Rough figures, taken from calculations and perturbed at random

approximate HSE06 run on m-ZrO2, complex of the Zr monovacancy and a vacant O site at nearest-neighbour separation (remark: the host may rearrange around v_O–v_Zr(+1); the host may rearrange around v_O–v_Zr(0)) finished: +1/0 transition level relative to the CBM (downward) = 3.84 eV
approximate HSE06 run on cubic Y2O3, chlorine substituting for oxygen finished: charge transition level (+1/0) below the conduction band minimum = 0.84 eV
approximate HSE06 run on diamond, Be at a site normally held by C paired with the Be-on-C substitution at nearest-neighbour distance finished: E_C − ε(+1/0) = 5.53 eV
approximate HSE06 run on monoclinic HfO2, one Zr atom in place of a host Hf atom immediately neighbouring Mg occupying one Hf site finished: CBM-referenced depth of ε(0/-2) = 4.11 eV